* Ag3Ge5P6 (space group I-43m, no. 217), Na in an interstitial position: an ML model of the study of a defect (r²SCAN, against HSE06's band edges) (remark: further charges may be stable) defect formation energy E_f (EF at midgap, most favorable chemical potentials) 1.50 eV
* Cu2O3Pb (space group P21, no. 4), Cu vacancy, in the growth that favours it most: ML-r²SCAN with HSE06 band edges (remark: further charges may be stable) formation energy ΔEf with the Fermi level at the center of the bandgap 1.04 eV
* barium pentatitanate (space group P21/c, no. 14), substitutional Y on the Ti site: an ML model of the study of a defect (r²SCAN, against HSE06's band edges) (remark: further charges may be stable) defect formation energy E_f (EF at midgap, most favorable chemical potentials) 1.52 eV
* Ta2FePtSn2 (space group I-42d), interstitial Li, in the growth that favours it most: ML-r²SCAN with HSE06 band edges (remark: further charges may be stable) formation energy ΔEf with the Fermi level at the center of the bandgap 1.21 eV